Formula	Symmetry	System	Method	Result
Co2ZrV	P4/mmm	-	ML-DFT-r2SCAN	bulk modulus 159 GPa
Er8Fe5Ag3	Pm-3m	V_Fe[0] defect, Fe-rich	ML-DFT-r2SCAN	defect formation energy 0.21 eV